Estimates for ideal, clean interfaces

When tungsten(110) (Im-3m)/zirconium monotelluride (10-10) (P-6m2) is calculated with surrogate r2SCAN+rVV10, the ideal work of separation is 1.91 J/m^2.
We ran surrogate r2SCAN+rVV10 on Cu3Sn(021) (Pmmn)/Ti3InN(100) (Pm-3m) and found that its ideal work of separation is 2.63 J/m^2.
When Ni3Sn4(001) (C2/m)/chromium antimonide (0001) (P6_3/mmc) is calculated with surrogate r2SCAN+rVV10, the ideal work of separation is 1.82 J/m^2.
When Pnma Sb2S3(101) on Pa-3 FeS2(100) is calculated with surrogate r2SCAN+rVV10, the ideal work of separation is 0.49 J/m^2.
When Fm-3m Pd(100) on R32 Ni3Se2(10-11) is calculated with surrogate r2SCAN+rVV10, the ideal work of separation is 2.35 J/m^2.
When iron(100) (Im-3m)/LaMg3(100) (Fm-3m) is calculated with surrogate r2SCAN+rVV10, the ideal work of separation is 2.67 J/m^2.
When cadmium(0001) on top of dinickel boride (112) is calculated with surrogate r2SCAN+rVV10 (remark: this method has passed no lab check, and failed one on pairs that react), the ideal work of separation is 2.47 J/m^2.
We ran surrogate r2SCAN+rVV10 on NbGa3(001) (I4/mmm)/potassium chloride (100) (Fm-3m) (remark: this method failed a lab check: work of separation) and found that its ideal work of separation is 0.37 J/m^2.